# Output of a DFT surrogate for possibly hypothetical materials

tetragonal BaTiO3(100) on top of tetragonal TeO2(101) by ML-r2SCAN+rVV10 with HSE06 band edges → VBM of BaTiO3 relative to TeO2 0.03 eV